formula	symmetry	system	method	remark	result
Zn₁₁Al₆Hf₆O₃₂	R3̄m, rhombohedral	-	ML-DFT-HSE06	-	estimated band gap 4.6 eV
vanadium disulfide/monolayer tin diselenide junction	-	-	ML-r2SCAN+rVV10 with HSE06 band edges	this method failed a lab check	electron barrier 0.5 eV
V₅S₈	P6₃/mmc, hexagonal	-	ML-DFT-r2SCAN	without LO-TO splitting	highest zone-center phonon 431 cm⁻¹
Ho₀.₈Hf₀.₂O₁.₆/4H-SiC insulator-semiconductor interface	-	-	ML-r2SCAN with hybrid band edges	a learned potential made the glass; this method failed a lab check; 4f levels left out	electron barrier 0.1 eV
Sr6ScAl(BO3)6	R-3	-	ML-DFT-r2SCAN	-	bulk modulus 99 GPa
CaTa2O6	P21/c	(012) surface	ML-DFT-r2SCAN	-	surface energy 1.1 J/m²
HfTi₂W₆Au	R3̄m, rhombohedral	(011̄2) surface plane	ML-DFT-r2SCAN	-	surface energy 2.9 J/m²
Mg₂TlBF₉	R3̄m, rhombohedral	(101̄1) surface plane, from the bulk band edges	ML-DFT-HSE06	-	ionization energy 9.7 eV
AlInGa₂Te₃Se₅	I4̄, tetragonal	-	ML-DFT-r2SCAN	-	formation energy -0.6 eV per atom
K₄HCl₃	R3̄c, rhombohedral	-	ML-r2SCAN+rVV10	-	estimated band gap 4.5 eV
a-Mg–Sb–Te (13 at.% Mg, 38 at.% Sb and 49 at.% Te)	-	-	ML-DFT-r2SCAN	a learned potential made the glass	static dielectric constant 34
Al₀.₉Be₀.₁O₁.₄₅/4H-SiC insulator-semiconductor interface	-	-	ML-r2SCAN with hybrid band edges	a learned potential made the glass; this method failed a lab check	electron barrier 1.0 eV
Zr–Ta metallic glass (84 at.% Zr and 16 at.% Ta)	-	-	ML-DFT-r2SCAN	a learned potential made the glass; the modulus is about 15% above a fully relaxed glass's	Young's modulus 67 GPa
AlMn₃Pd₂	P6₃/mmc, hexagonal	neutral Al-site vacancy (VAl), aluminum chemical potential at its upper limit	ML-DFT-r2SCAN	-	formation energy 2.2 eV
ScHfZrAs	C2/m	-	ML-DFT-r2SCAN	-	bulk modulus 103 GPa
amorphous Si90Mg10 oxide	-	-	ML-DFT-HSE06	a learned potential made the glass	estimated gap with tail states 5.9 eV
Na2P2S6	P21/m	-	ML-DFT-r2SCAN	-	shear modulus 6 GPa
cadmium sulfide (110) (F4̄3m)/HgCdO₂(100) (C2/m) heterojunction	-	-	ML-r2SCAN+rVV10 with HSE06 band edges	-	valence offset (film less substrate) 0.2 eV
Al₃Fe/hafnium silicate stack	-	-	ML-DFT-r2SCAN	a learned potential made the glass; this method failed a lab check	effective work function 3.9 eV
Sr₂Cr₄InSi₃	I4₁22, tetragonal	-	ML-DFT-r2SCAN	-	plasma frequency 2.1 eV
dinickel silicide (001) (Pnma) deposited on YCuO₂(112̄0) (P6₃/mmc)	-	-	ML-r2SCAN+rVV10 with HSE06 band edges	this method failed a lab check	electron barrier 1.8 eV
amorphous Zr66Ag19Co15 oxide	-	-	ML-DFT-r2SCAN	a learned potential made the glass	static dielectric constant 22
copper(100) (Fm3̄m) deposited on LaCuO₂(011̄2) (R3̄m)	-	-	ML-r2SCAN+rVV10 with HSE06 band edges	this method failed a lab check	electron barrier 1.5 eV
Na₈TaNb₇O₂₄	R3, rhombohedral	Na-on-Ta antisite defect (NaTa)	ML-DFT-HSE06	further charges may be stable	transition level above valence band (0/-1) 1.6 eV
Ta₄Ga₃AuO₁₆	R3̄m, rhombohedral	-	ML-DFT-r2SCAN	-	formation energy -2.4 eV per atom
ScFe₂Al₄	I4/mmm, tetragonal	-	ML-DFT-r2SCAN	-	plasma frequency 3.2 eV
ordered Zn₀.₅Mg₀.₅O	R3̄m, rhombohedral	Si at the O position (SiO)	ML-r2SCAN with HSE06 band edges	further charges may be stable	transition level above valence band (0/-1) 3.3 eV
ZnGa4ON4	Cmc21	-	ML-DFT-r2SCAN	-	formation energy -0.8 eV per atom
RbY(SiO3)2	C2/c	-	ML-DFT-r2SCAN	-	bulk modulus 96 GPa
Be₆Ge₃BS₁₃	C2/m, monoclinic	neutral S-site vacancy (VS), sulfur chemical potential at its upper limit	ML-DFT-r2SCAN	-	formation energy 1.1 eV
thallium(101̄0)/monolayer zirconium trisulfide junction	-	-	ML-r2SCAN+rVV10	-	unrelaxed work of separation 0.4 J/m²
HgTeS₃	Cc, monoclinic	-	ML-DFT-r2SCAN	without LO-TO splitting	highest zone-center phonon 372 cm⁻¹